Predictions of a model fitted to DFT for known or invented materials (not simulated directly):

Q: What does ML-HSE06 + spin-orbit coupling give for the In0.5625Ga0.4375As0.5625P0.4375–AlAsSb (Sb fraction 0.1875) heterointerface, (001) orientation, at the in-plane lattice constant of GaAs (remark: this method failed a lab check)?
A: The hole barrier from the first layer into the second is 0.11 eV.

Q: What does ML-HSE06 + spin-orbit coupling give for the In0.5Al0.0625Ga0.4375As–GaPSb (Sb fraction 0.5625) heterointerface, (001) orientation, at the in-plane lattice constant of InP (remark: this method failed a lab check)?
A: The hole barrier from the first layer into the second is -0.36 eV.

Task: estimate the ML-HSE06 + spin-orbit coupling result for the GeSn (Sn fraction 0.0625)–ZnCdS (Zn fraction 0.5625) heterointerface, (001) orientation, at the in-plane lattice constant of GaAs (remark: this method failed a lab check).
Answer: hole barrier from the first layer into the second 2.12 eV

Task: estimate the ML-HSE06 + spin-orbit coupling result for the AlSb–In0.0625Al0.8125Ga0.125Sb heterointerface, (001) orientation, at the in-plane lattice constant of GaSb (remark: this method failed a lab check).
Answer: hole barrier from the first layer into the second -0.12 eV